Task: estimate the ML-r2SCAN+rVV10 result for the (001) surface of As15Te2S16Br15 [P1].
Answer: surface energy γ 0.2 J m-2